Im-3m Nb(100) on I-42d CaGeN2(110) was studied in ML-r²SCAN+rVV10 with HSE06 band edges (remark: this method failed a lab check), where its electron barrier equals 1.61 eV.

R-3m PdCoO2(0001) on C2/c ZnSiO3(100) was studied in ML-r²SCAN+rVV10 with HSE06 band edges (remark: this method failed a lab check), where its electron barrier equals 1.38 eV.

LuMg (100)/Ba4As2O (001) was studied in ML-r²SCAN+rVV10 with HSE06 band edges (remark: this method failed a lab check), where its electron barrier equals -0.21 eV.

Hf2S (0001)/AgCd2GaS4 (100) was studied in ML-r²SCAN+rVV10 with HSE06 band edges (remark: this method failed a lab check), where its electron barrier equals 0.15 eV.

Au (111)/K2SO4 (100) was studied in ML-r²SCAN+rVV10 with HSE06 band edges (remark: this method failed a lab check), where its electron barrier equals 4.99 eV.

Cmcm HfGe2(010) on R3m InGaZnO4(11-20) was studied in ML-r²SCAN+rVV10 with HSE06 band edges (remark: this method failed a lab check), where its electron barrier equals -0.15 eV.

Within ML-r²SCAN+rVV10 with HSE06 band edges, ZrTe2 (0001)/Rb2PbCl6 (100) (remark: this method failed a lab check) is found to have an electron barrier of 0.63 eV.

Within ML-r²SCAN+rVV10 with HSE06 band edges, TiN (100)/InGaO3 (0001) (remark: this method failed a lab check) is found to have an electron barrier of -0.40 eV.

VRh3 (111)/BeO (0001)A was studied in ML-r²SCAN+rVV10 with HSE06 band edges (remark: this method failed a lab check), where its electron barrier equals 5.10 eV.

CaAg (111)/MgWO4 (010) was studied in ML-r²SCAN+rVV10 with HSE06 band edges (remark: this method failed a lab check), where its electron barrier equals 0.35 eV.

Within ML-r²SCAN+rVV10 with HSE06 band edges, Cr3C2 (001)/SnO (001) (remark: this method failed a lab check) is found to have an electron barrier of -0.15 eV.

Within ML-r²SCAN+rVV10 with HSE06 band edges, ScAl3 (111)/hexagonal CdS (0001)A, coincidence cell 3 (remark: this method failed a lab check) is found to have an electron barrier of 0.29 eV.

Within ML-r²SCAN+rVV10 with HSE06 band edges, Nb2GaC (0001)/SiS2 (110) (remark: this method failed a lab check) is found to have an electron barrier of 1.87 eV.

SiTe2 (10-10)/BiSe2 (100) was studied in ML-r²SCAN+rVV10 with HSE06 band edges (remark: this method failed a lab check), where its electron barrier equals 0.47 eV.

Ti (0001)/AgTaF6 (102) was studied in ML-r²SCAN+rVV10 with HSE06 band edges (remark: this method failed a lab check), where its electron barrier equals 1.79 eV.

Pa-3 CoS2(100) on Pnma YCuS2(100), fit 2 was studied in ML-r²SCAN+rVV10 with HSE06 band edges (remark: this method failed a lab check), where its electron barrier equals 1.40 eV.

Within ML-r²SCAN+rVV10 with HSE06 band edges, Au (111)/LaSF (001) (remark: this method failed a lab check) is found to have an electron barrier of 0.06 eV.

Within ML-r²SCAN+rVV10 with HSE06 band edges, HfSiS (001)/SiS2 (010) (remark: this method failed a lab check) is found to have an electron barrier of 1.56 eV.

Within ML-r²SCAN+rVV10 with HSE06 band edges, Yb (111)/SiC (110) (F-43m) (remark: this method failed a lab check) is found to have an electron barrier of 0.81 eV.

Within ML-r²SCAN+rVV10 with HSE06 band edges, TmIn3 (100)/CdCl2 (0001) (remark: this method failed a lab check; 4f levels left out) is found to have an electron barrier of 0.14 eV.

Within ML-r²SCAN+rVV10 with HSE06 band edges, Ti3B4 (001)/cubic ZnS (111)A, coincidence cell 2 (remark: this method failed a lab check) is found to have an electron barrier of 0.99 eV.

Within ML-r²SCAN+rVV10 with HSE06 band edges, Al (110)/Sr3GaN3 (0001) (remark: this method failed a lab check) is found to have an electron barrier of -0.58 eV.

Within ML-r²SCAN+rVV10 with HSE06 band edges, hexagonal NbN (10-11)/Ca2SiO4 (010) (remark: this method failed a lab check) is found to have an electron barrier of 1.09 eV.

Within ML-r²SCAN+rVV10 with HSE06 band edges, Y2BiO2 (001)/AlInP2 (100) [zincblende (110)] (remark: this method failed a lab check) is found to have an electron barrier of 1.00 eV.